{"formula": "orthorhombic BiAlSe3", "sg": "#40", "xc": "ML-r²SCAN, over all directions", "average electron effective mass [m0]": 0.4}
{"formula": "monoclinic C12H24AgI3S6", "sg": "#12", "xc": "ML-r²SCAN+rVV10", "average electron effective mass [m0]": 2.6}
{"formula": "Ca3Al2N4", "sg": "R3m", "xc": "ML-r²SCAN", "average electron effective mass [m0]": 0.4}
{"formula": "tetragonal CaBeIn2Ga2Te6", "sg": "#87", "xc": "ML-r²SCAN+rVV10", "average electron effective mass [m0]": 0.4}